Formula & Method & Remark & Electron barrier [eV] \\
\hline
P6/mmm LaGa2(0001) on Cc Cu2GeS3(010) & ML-r²SCAN+rVV10 with HSE06 band edges & this method failed a lab check & 0.20 \\